Estimates from a network trained on simulations.

CaLaAsS in R3m / ML-r2SCAN+rVV10 / zero point energy: 29.2 meV/atom
Lu₂Pd₂O₇ in Fd-3m / ML-r2SCAN meta-GGA / zero point energy: 69.7 meV/atom
InF₄ in P4₂/mnm / ML-r2SCAN+U+rVV10 / zero point energy: 48.1 meV/atom
Rb3Ba2Ge2SbS8 in Pm / ML-r2SCAN+rVV10 / zero point energy: 28.9 meV/atom
YVS₄ in I4₁/a / ML-r2SCAN meta-GGA / zero point energy: 42.1 meV/atom
La3Ag4Ga4 in Immm / ML-r2SCAN meta-GGA / zero point energy: 20.2 meV/atom
BaCa₄Te₅ in I4/mmm / ML-r2SCAN+rVV10 / zero point energy: 21.0 meV/atom
Bi₂Si₃O₉ in P6₃/m / ML-r2SCAN meta-GGA / zero point energy: 84 meV/atom
RhS(SH) in Pmn21 / ML-r2SCAN meta-GGA / zero point energy: 93 meV/atom
SrTiP₂O₈ in I-4m2 / ML-r2SCAN meta-GGA / zero point energy: 89 meV/atom
AgBe₂InTe₄ in I-42m / ML-r2SCAN+rVV10 / zero point energy: 33.2 meV/atom
Tb2CdS4 in Pnma / ML-r2SCAN+rVV10 / zero point energy: 33.0 meV/atom
CdIn3Ga4As5S7 in Pm / ML-r2SCAN meta-GGA / zero point energy: 34.1 meV/atom
CoRh7 in P-6m2 / ML-r2SCAN meta-GGA / zero point energy: 32.4 meV/atom
Pd₂SeS₃ in P-3m1 / ML-r2SCAN+rVV10 / zero point energy: 40.1 meV/atom
Ca2Fe2OS2F2 in I4/mmm / ML-r2SCAN meta-GGA / zero point energy: 43.1 meV/atom
Mn₅Co₁₀Ge₉ in Cm / ML-r2SCAN meta-GGA / zero point energy: 36.1 meV/atom
IBi₂RhO₆ in R3 / ML-r2SCAN meta-GGA / zero point energy: 53.6 meV/atom
CuAlVO₄ in Cmcm / ML-r2SCAN meta-GGA / zero point energy: 73.4 meV/atom
Cr(YF4)2 in C2/c / ML-r2SCAN+U / zero point energy: 50.0 meV/atom
OGe in P3m1 / ML-r2SCAN meta-GGA / zero point energy: 55.2 meV/atom
Mn₄Ag₂HgGe₂Se₃S₉ in P2₁ / ML-r2SCAN+rVV10 / zero point energy: 34.9 meV/atom
Ga8Hg3Te5S12 in P-3m1 / ML-r2SCAN+rVV10 / zero point energy: 33.7 meV/atom
Cs3K3Cu6P4S16 in P1 / ML-r2SCAN meta-GGA / zero point energy: 38.5 meV/atom